Machine-learning estimates, not calculations

We ran ML-estimated HSE06 hybrid DFT on a complex of a hafnium substitutional on aluminum and a lithium substitutional on aluminum in alpha-aluminium oxide and found that its binding energy (positive if they attract) (between neutral defects) is 6.54 eV.

When a complex of a molybdenum substitutional on tungsten and a strontium substitutional on tungsten in 2H-tungsten disulphide (space group P63/mmc) is calculated with ML-estimated HSE06 hybrid DFT, the binding energy (positive if they attract) (Mo_W(0) + Sr_W(0) → Mo_W–Sr_W(0)) is 0.08 eV.